Surrogate-model predictions

Q: What does ML-predicted DFT (r2SCAN) give for interstitial H (H_i) diffusion in zinc-blende boron arsenide (F-43m) (charge state -1)?
A: The migration barrier is 1.26 eV.

Task: estimate the ML-predicted hybrid DFT (HSE06) result for the N–Sc complex (N_O–Sc_Ga) in IGZO (InGaZnO4) (P2/m) (an ordered alloy).
Answer: binding energy for N_O^+5 + Sc_Ga^0 ⇌ (N_O-Sc_Ga)^+5 (energy released on pairing) -0.37 eV

Q: What does surrogate DFT (r2SCAN) give for Cl migration by the interstitial mechanism in Ge (Fd-3m) (diamond-cubic, charge -1)?
A: The migration barrier is 1.08 eV.

Task: estimate the ML-estimated hybrid DFT (HSE06) result for the vacancy–Mn complex (V_O–Mn_i) in monoclinic hafnium oxide (P2_1/c).
Answer: binding energy for neutral defects (energy released on pairing) 1.24 eV

Task: estimate the surrogate hybrid DFT (HSE06) result for interstitial Co next to interstitial Cu in diamond cubic Si (Fd-3m) (remark: shallow levels aren't counted).
Answer: E(+2/+1) - E_VBM 0.55 eV

Task: estimate the ML-predicted hybrid DFT (HSE06) result for the B–H complex (B_Sc–H_i) in cubic scandium oxide (remark: shallow levels aren't counted).
Answer: E(+2/+1) - E_VBM 0.36 eV

Task: estimate the estimated hybrid DFT (HSE06) result for the Cl–Mn complex (Cl_i–Mn_i) in θ-alumina (C2/m).
Answer: binding energy for Fermi energy at the valence band edge (energy released on pairing) -1.38 eV

Q: What does ML-DFT (r2SCAN) give for vacancy-mediated O diffusion on the C sublattice in 4H-silicon carbide (P6_3mc) (charge state -2)?
A: The migration barrier is 3.76 eV.

Task: estimate the surrogate hybrid DFT (HSE06) result for the Ag–W complex (Ag_Zr–W_Hf) in HZO (HfZrO4) (Pc) (an ordered alloy) (remark: shallow levels aren't counted).
Answer: E(-1/-2) - E_VBM 3.62 eV

Q: What does estimated hybrid DFT (HSE06) give for As on Ga's site next to a vacancy of Ga in zinc-blende GaAs (F-43m)?
A: The binding energy for As_Ga^+2 + V_Ga^-2 ⇌ (As_Ga-V_Ga)^0 (energy released on pairing) is 1.36 eV.

Q: What does ML-predicted DFT (r2SCAN) give for interstitial vanadium diffusion in hexagonal lanthanum oxide (P-3m1) (charge state 0)?
A: The migration barrier is 1.29 eV.

Task: estimate the ML-predicted hybrid DFT (HSE06) result for the Cd–Ta complex (Cd_Zn–Ta_Zn) in zincite (zinc oxide) (remark: shallow levels aren't counted).
Answer: E(+2/+1) - E_VBM 2.2 eV

Task: estimate the ML-hybrid DFT (HSE06) result for Nb on Zr's site next to Ta on Zr's site in monoclinic ZrO2 (P21/c).
Answer: binding energy for neutral defects (energy released on pairing) 0.39 eV

Task: estimate the estimated hybrid DFT (HSE06) result for the Mn–C complex (Mn_Al–C_i) in w-aluminum nitride (remark: shallow levels aren't counted).
Answer: E(0/-1) - E_VBM 3.13 eV

Task: estimate the estimated hybrid DFT (HSE06) result for the C–Hf complex (C_Ga–Hf_Ga) in hexagonal gallium nitride (remark: shallow levels aren't counted).
Answer: E(+1/0) - E_VBM 3.02 eV

Task: estimate the estimated hybrid DFT (HSE06) result for the Ga–Be complex (Ga_B–Be_i) in zinc-blende boron nitride.
Answer: binding energy for Ga_B^-1 + Be_i^0 ⇌ (Ga_B-Be_i)^-1 (energy released on pairing) 1.07 eV

Task: estimate the ML-hybrid DFT (HSE06) result for the Mg–Cu complex (Mg_Si–Cu_i) in alpha-quartz silica (P3_221) (remark: shallow levels aren't counted).
Answer: E(-1/-3) - E_VBM 7.49 eV

Q: What does estimated hybrid DFT (HSE06) give for the Ga–Mg complex (Ga_Si–Mg_Si) in zinc-blende SiGe (an ordered alloy) (remark: shallow levels aren't counted)?
A: The E_CBM - E(0/-1) is 0.99 eV.

Task: estimate the surrogate hybrid DFT (HSE06) result for the As–Co complex (As_Ga–Co_i) in β-gallium oxide (C2/m).
Answer: binding energy for neutral defects (energy released on pairing) 0.27 eV

Task: estimate the surrogate hybrid DFT (HSE06) result for the Ga–Te complex (Ga_Cu–Te_O) in cuprite (cuprous oxide) (remark: shallow levels aren't counted).
Answer: E(+1/0) - E_VBM 1.23 eV

Task: estimate the ML-estimated hybrid DFT (HSE06) result for Co migration by the interstitial mechanism in ZnTe (F-43m) (zinc-blende, charge +1).
Answer: migration barrier 0.5 eV

Task: estimate the ML-estimated DFT (r2SCAN) result for interstitial Ru (Ru_i) diffusion in garnet YAG (Ia-3d) (charge state +2).
Answer: migration barrier 1.41 eV

Q: What does ML-hybrid DFT (HSE06) give for the F–S complex (F_Ca–S_F) in fluorite calcium fluoride (remark: shallow levels aren't counted)?
A: The E_CBM - E(-1/-2) is 4.1 eV.

Q: What does ML-hybrid DFT (HSE06) give for the B–Ti complex (B_Ga–Ti_Ga) in zinc-blende gallium antimonide (F-43m)?
A: The binding energy for Fermi energy at the conduction band edge (energy released on pairing) is -0.02 eV.

Task: estimate the surrogate hybrid DFT (HSE06) result for As on O's site next to Mn on Si's site in Si2N2O (Cmc21) (remark: shallow levels aren't counted).
Answer: E(0/-1) - E_VBM 3.04 eV

Q: What does estimated hybrid DFT (HSE06) give for As on Be's site next to P on O's site in wurtzite BeO (P63mc)?
A: The binding energy for As_Be^+1 + P_O^-1 ⇌ (As_Be-P_O)^0 (energy released on pairing) is 2.77 eV.

Task: estimate the ML-estimated DFT (r2SCAN) result for N migration by the interstitial mechanism in CdTe (F-43m) (zinc-blende, charge +1).
Answer: migration barrier 0.83 eV

Q: What does estimated hybrid DFT (HSE06) give for the Zn–Zn complex (Zn_Ga–Zn_Ga) in 3C-gallium phosphide?
A: The binding energy for neutral defects (energy released on pairing) is 0.04 eV.

Task: estimate the ML-hybrid DFT (HSE06) result for the Re–Si complex (Re_Sr–Si_Sr) in tetragonal strontium titanate (remark: shallow levels aren't counted).
Answer: E(+3/+1) - E_VBM 2.93 eV

Q: What does ML-estimated hybrid DFT (HSE06) give for the vacancy–Fe complex (V_O–Fe_i) in cassiterite (tin dioxide) (remark: shallow levels aren't counted)?
A: The E(+3/+2) - E_VBM is 1.3 eV.

Q: What does ML-hybrid DFT (HSE06) give for the Be–vacancy complex (Be_Si–V_Si) in beta-silicon nitride (P6_3/m)?
A: The binding energy for Be_Si^-1 + V_Si^0 ⇌ (Be_Si-V_Si)^-1 (energy released on pairing) is 1.09 eV.

Q: What does ML-estimated DFT (r2SCAN) give for vacancy-mediated Sb diffusion on the Ti sublattice in anatase titanium dioxide (I4_1/amd) (charge state -3)?
A: The migration barrier is 2.6 eV.